crystal & space group & case & functional & remark & result \\
\hline
Nd3Y4Ga2Co9 & P4/mmm & - & ML-r²SCAN & - & intraband plasma frequency 2.31 eV \\
AlK3O3 & C2/m & (11-1) slab & ML-r²SCAN & - & IP 3.01 eV \\
BiZnNa & Pnma & (112) slab & ML-r2SCAN+rVV10 & - & electron work function 3.72 eV \\
ErO2H2Cl & P21/m & (10-1) slab, from the bulk band edges & ML-HSE06 & 4f levels left out & IP 7.62 eV \\
Cu9Si3Ni45Ge13 & I-42m & - & ML-r²SCAN & - & ΔH_f -0.21 eV atom⁻¹ \\
In(NO3)3·5H2O & C2/c & - & ML-r²SCAN & - & optical dielectric constant calculated with r2SCAN 2.41 \\
BeRu on an a-HfO2 substrate, with 7 O/nm² at the interface & - & - & ML-r²SCAN & a learned potential made the glass; this method failed a lab check & WF_eff 4.56 eV \\
AlAgZr2 & P4/mmm & - & ML-r²SCAN & - & intraband plasma frequency 4.32 eV \\
glassy 79HfO2·21ZnO & - & - & ML-r2SCAN with HSE06's shift & a learned potential made the glass; this method failed a lab check & predicted Tauc-plot optical bandgap 5.21 eV \\
zinc rhodium oxide spinel & - & carbon-on-oxygen substitution & ML-HSE06 & further charges may be stable & (-/0) defect level above the top of the valence band 1.78 eV \\
Fm-3m NiSi2 (110) contact to I-42d AgAlTe2 (101) & - & - & ML-r2SCAN+rVV10 with HSE06 band edges & this method failed a lab check & n-type Schottky barrier 1.15 eV \\
Sr0.5Ba0.5TiO3/LaAlO3 heterojunction, strained to Ba0.5Pb0.5GeO3 (001) & - & - & an ML model of a dielectric-dependent hybrid + spin-orbit coupling & this method failed a lab check & band offset VBM(Ba0.5Sr0.5TiO3) − VBM(LaAlO3) 0.19 eV \\
Ga3S4 & P1 & - & ML-r²SCAN & without LO-TO splitting & highest-frequency Γ mode without LO–TO splitting 397 1/cm \\
amorphous Sb25Ge10Se65 & - & - & ML-r2SCAN+rVV10 & a learned potential made the glass & mass density (ρ) 4.83 g/cm^3 \\
AgScS2O8 & C2/m & - & ML-r2SCAN+U & - & effective mass of holes 7.4 m₀ \\
FeGeSbO6 & P42nm & at 300 K & ML-r2SCAN+U & - & monoisotopic lattice thermal conductivity 24.7 W m⁻¹ K⁻¹ \\